Estimates for ideal, clean interfaces

Fm-3m LaMg3(110) on Fm-3m Al(110) | ML-r2SCAN+rVV10 | work of separation 1.82 J/m²
Ag(001) on a matlockite-type BiOCl(001) substrate | ML-r2SCAN+rVV10 (remark: this method failed a lab check: a work of adhesion's change between two substrates) | work of separation 0.51 J/m²
P63/mmc AuSn(10-10) on P63/m Si3N4(11-20) | ML-r2SCAN+rVV10 (remark: this method failed a lab check: work of separation) | work of separation 1.86 J/m²
hexagonal Ti3Al(10-10)/monoclinic NdSe2(100) interface | ML-r2SCAN+rVV10 (remark: this method failed a lab check: work of separation) | work of separation 2.2 J/m²
cubic ZrRu(100)/cubic LaRh2(111) interface | ML-r2SCAN+rVV10 | work of separation 3.16 J/m²
Zr(0001) on a rock salt-type KCl(110) substrate | ML-r2SCAN+rVV10 (remark: this method failed a lab check: a work of adhesion's change between two substrates) | work of separation 0.86 J/m²
cubic Ag(111)/cubic Nb3Pt(111) interface | ML-r2SCAN+rVV10 | work of separation 2.93 J/m²
hexagonal V2AlC(0001)/hexagonal ScB2(0001) interface | ML-r2SCAN+rVV10 | work of separation 6.95 J/m²